These calculated values have been blurred a little, so none is exact.

The valence band offset (Si0.375Ge0.625 relative to Si0.53125Ge0.46875) that approximate HSE06+SOC assigns to the junction between Si1−xGex (x = 0.625) and Si1−xGex (x = 0.46875), coherently strained to (001)-oriented Si is about 0.12 eV.
Method: approximate HSE06+SOC; property: valence band offset (Ge relative to Zn0.875Cd0.125S0.1875Se0.8125); structure: the junction between Ge and Zn0.875Cd0.125S0.1875Se0.8125, coherently strained to (110)-oriented Ge; value: about 1.59 eV.
The valence band offset (Al0.75Ga0.25P relative to AlP) that approximate HSE06+SOC assigns to Al0.75Ga0.25P/AlP on AlP(001) is about 0.2 eV.
For the valence band offset (GaAs0.5625Sb0.4375 relative to AlAs0.75Sb0.25) of GaAs0.5625Sb0.4375/AlAs0.75Sb0.25 on InP(001), approximate HSE06+SOC yields 0.60 eV.
Going by approximate HSE06+SOC, the valence band offset (GaP relative to In0.3125Al0.6875P) for the junction between GaP and InxAl1−xP (x = 0.3125), coherently strained to (001)-oriented GaP should be 0.35 eV.
Evaluating the valence band offset (Al0.5625Ga0.4375As0.375Sb0.625 relative to AlAs0.6875Sb0.3125) for the junction between Al0.5625Ga0.4375As0.375Sb0.625 and AlAs1−xSbx (x = 0.3125), coherently strained to (001)-oriented InP with approximate HSE06+SOC gives 0.4 eV.
At the approximate dielectric-dependent hybrid+SOC level, the valence band offset (BaZr0.5Sn0.5O3 relative to Sr0.5Pb0.5SnO3) for the junction between BaZrxSn1−xO3 (x = 0.5) and SrxPb1−xSnO3 (x = 0.5), coherently strained to (001)-oriented BaSnO3 is about -0.85 eV.
The valence band offset (In0.875Ga0.125As0.4375Sb0.5625 relative to Al0.9375Ga0.0625Sb) for the junction between In0.875Ga0.125As0.4375Sb0.5625 and AlxGa1−xSb (x = 0.9375), coherently strained to (001)-oriented InAs0.5Sb0.5 (remark: a layer has next to no gap), according to approximate HSE06+SOC, is about -0.13 eV.
The approximate dielectric-dependent hybrid+SOC valence band offset (Ba0.5Sr0.5Zr0.25Hf0.75O3 relative to BiScO3) for the junction between Ba0.5Sr0.5Zr0.25Hf0.75O3 and BiScO3, coherently strained to (001)-oriented BiScO3 is about -1.51 eV.
